# Neural-network predictions for real and hypothetical materials (not first-principles results)

zirconium tritelluride/4H-SiC(000-1) Schottky junction
functional: ML-r2SCAN with HSE06 band edges
remark: this method failed a lab check
Schottky barrier Φn: 1.8 eV

ZrNi/aluminum arsenide (001) Schottky junction
functional: ML-r2SCAN with HSE06 band edges
remark: this method failed a lab check
Schottky barrier Φn: 0.7 eV